Estimated by a model fitted to DFT

Crystal; Functional; Remark; Work of separation [J/m2]
P63/mmc AuSn(10-11) on Cmcm LaRh(010); surrogate r2SCAN+rVV10; -; 2.25
MoC(11-20)/Pt3Ge(101); surrogate r2SCAN+rVV10; -; 4.32
CrO2(110)/MgRh2O4(110); surrogate r2SCAN+rVV10; this method failed a lab check: work of separation; 2.45
C2/m Ni3Sn4(100) on P63/mmc Ta2AlC(0001); surrogate r2SCAN+rVV10; -; 3.91
CuAu3(100)/BaAgP(10-10); surrogate r2SCAN+rVV10; this method failed a lab check: work of separation; 2
Nb2AlC(0001)/MgO2H2(0001); surrogate r2SCAN+rVV10; this method failed a lab check: work of separation; 0.85
Pm-3n V3Si(100) on Pm-3m LaZn(100); surrogate r2SCAN+rVV10; -; 3.01
BaMoO4(101)/Zn2V2O7(110); surrogate r2SCAN+rVV10; -; 0.63